Estimated by a model fitted to DFT

Q: What does ML-r2SCAN+rVV10 give for Fm-3m Li2Te(111) on Fm-3m Na2S(111)?
A: The ideal work of separation is 0.7 J m⁻².

Task: estimate the ML-r2SCAN+rVV10 result for Nb$_{2}$GaC (0001) (P6$_{3}$/mmc) on top of SiC (110) (F$\bar{4}$3m) (remark: this method failed a lab check: work of separation).
Answer: ideal work of separation 4.3 J m⁻²

Q: What does ML-r2SCAN+rVV10 give for TiIr$_{3}$ (110) (Pm$\bar{3}$m) on top of RbSmO$_{2}$ (10$\bar{1}$4) (R$\bar{3}$m) (remark: this method failed a lab check: work of separation)?
A: The ideal work of separation is 1.5 J m⁻².

Task: estimate the ML-r2SCAN+rVV10 result for NbN (100) (Fm$\bar{3}$m) on top of Ba$_{2}$PdF$_{6}$ (100) (Cmce) (remark: this method failed a lab check: work of separation).
Answer: ideal work of separation 1.5 J m⁻²

Q: What does ML-r2SCAN+rVV10 give for Cu$_{2}$WS$_{4}$ (001) (I$\bar{4}$2m) on top of ZnS (100) (F$\bar{4}$3m)?
A: The ideal work of separation is 0.4 J m⁻².

Task: estimate the ML-r2SCAN+rVV10 result for Ga (111) (Cmce) on top of YPO$_{4}$ (100) (I4$_{1}$/amd) (remark: this method failed a lab check: work of separation).
Answer: ideal work of separation 0.6 J m⁻²

Task: estimate the ML-r2SCAN+rVV10 result for Ni$_{3}$Sn$_{4}$ (20$\bar{1}$) (C2/m) on top of NdS (100) (Fm$\bar{3}$m).
Answer: ideal work of separation 1.6 J m⁻²

Task: estimate the ML-r2SCAN+rVV10 result for Ru (0001) (P6$_{3}$/mmc) on top of Y$_{4}$C$_{5}$ (010) (Pbam).
Answer: ideal work of separation 3.7 J m⁻²

Task: estimate the ML-r2SCAN+rVV10 result for Mg$_{2}$Ge (110) (Fm$\bar{3}$m) on top of C (110) (Fd$\bar{3}$m).
Answer: ideal work of separation 2.6 J m⁻²

Q: What does ML-r2SCAN+rVV10 give for Fm-3m ThN(111) on Pnma CuSbS2(001) (remark: this method failed a lab check: work of separation)?
A: The ideal work of separation is 3.6 J m⁻².

Q: What does ML-r2SCAN+rVV10 give for Fm-3m CaF2(111) on I4/mmm Cs2HgO2(101)?
A: The ideal work of separation is 0.2 J m⁻².

Task: estimate the ML-r2SCAN+rVV10 result for a Nb (110)/LiGaO$_{2}$ (010) stack (remark: this method failed a lab check: a work of adhesion's change between two substrates).
Answer: ideal work of separation 2.5 J m⁻²

Task: estimate the ML-r2SCAN+rVV10 result for Co$_{2}$FeAl (111) (Fm$\bar{3}$m) on top of ZrC (100) (Fm$\bar{3}$m).
Answer: ideal work of separation 3.5 J m⁻²

Q: What does ML-r2SCAN+rVV10 give for P6/mmm YB2(10-11) on P63/mmc TiSe(10-10)?
A: The ideal work of separation is 1.7 J m⁻².

Q: What does ML-r2SCAN+rVV10 give for AlSb (110) (F$\bar{4}$3m) on top of PdSe$_{2}$ (001) (Pbca)?
A: The ideal work of separation is 0.3 J m⁻².

Task: estimate the ML-r2SCAN+rVV10 result for Al$_{4}$CO$_{4}$ (010) (Cmc2$_{1}$) on top of SrS$_{2}$ (112) (I4/mcm).
Answer: ideal work of separation 0.8 J m⁻²